These calculated values have been blurred a little, so none is exact

4H-SiC, Al_Si-Mg_Si pair | approximate HSE06 | neutral binding energy 0.37 eV
alpha-quartz SiO2, interstitial F next to interstitial H | approximate HSE06 (remark: F_i can rearrange into a lower defect) | binding energy (positive if they attract) (Fermi level at the conduction band's bottom) -0.37 eV
rutile GeO2, single Ge vacancy and the O vacancy on neighbouring sites | approximate HSE06 (remark: v_Ge–v_O can rearrange into a lower defect; v_Ge(0) can rearrange into a lower defect; the host may rearrange around v_Ge(0); v_Ge can rearrange into a lower defect) | binding energy in the neutral charge state 5.07 eV
o-HfO2 (space group Pca21), F_O-N_O pair | approximate HSE06 (remark: F_O–N_O(+5) may not be converged) | E_C − ε(+5/+4) 5.25 eV
beta-Si3N4 (space group P63/m), Si_N substitutional defect adjacent to one Hf atom in place of a host Si atom | approximate HSE06 | stabilization energy of the pair in Hf_Si(0) + Si_N(-1) → Hf_Si–Si_N(-1) -0.67 eV
GaN, interstitial B atom [+3], wurtzite | approximate HSE06 | migration enthalpy (within the (0 0 1) plane) 1.24 eV
SnO (space group P4/nmm), Sb migration by the interstitial mechanism, tetragonal, charge +1 | approximate r2SCAN | migration barrier (within the (0 0 1) plane) 0.24 eV
rhombohedral LaAlO3, nearest-neighbor pair of a H atom at an interstitial site and a missing La atom | approximate HSE06 (remark: the host may rearrange around v_La–H_i(0)) | transition level below conduction band (0/-2) 4.54 eV